Estimates from a network trained on simulations for real and hypothetical materials (not first-principles results).

[ML-r²SCAN+rVV10 and PBEsol] Th2NiS4 in P21, monoclinic: static dielectric constant ε_0 = 28.0
[ML-r²SCAN+rVV10 with HSE06 band edges] γ-Bi2MoO6 (120)/tetragonal Ba2ZnN2 (110) stack: valence-band offset (Bi2MoO6 minus Ba2ZnN2) = -2.23 eV
[ML-r²SCAN] Pt2FeRe in I4/mmm, tetragonal, (001) surface: work function φ = 4.76 eV
[ML-r²SCAN] GaPdRhHf in I-4m2, tetragonal, (110) surface: work function φ = 4.16 eV
[ML-r²SCAN] Ba2RhTaO6 in P21/c: bulk modulus = 172 GPa
[ML-HSE] BaLiKH4 in Cmcm, orthorhombic: estimated energy band gap = 3.66 eV
[ML-r²SCAN with HSE06's shift] amorphous zirconium aluminum hafnium yttrium oxide (Al/(Zr+Al+Hf+Y) = 0.38, Hf/(Zr+Al+Hf+Y) = 0.12, Y/(Zr+Al+Hf+Y) = 0.11) (remark: a learned potential made the glass; this method failed a lab check): estimated optical band gap (Tauc) = 5.39 eV
[ML-r²SCAN+rVV10] F-43m ZnS(110) on Cmc21 K2S3(100) (remark: this method failed a lab check): ideal work of separation = 0.47 J/m2
[ML-r²SCAN+rVV10] AgCu3K2Te3S9 in P213, cubic: estimated energy band gap = 1.66 eV
[ML-r²SCAN+rVV10] a-S-Sb-Ge (28 at.% Sb and 14 at.% Ge, balance S) (remark: a learned potential made the glass): density ρ = 3.75 g/cc
[ML-r²SCAN+rVV10] Cu2SrGe2 in I4/mmm, tetragonal: unscreened plasma frequency = 5.83 eV
[ML-r²SCAN+rVV10] amorphous zirconium tungsten silicon lanthanum oxide (W/(Zr+W+Si+La) = 0.23, Si/(Zr+W+Si+La) = 0.2, La/(Zr+W+Si+La) = 0.19) (remark: a learned potential made the glass): ΔE_form = -3.15 eV atom⁻¹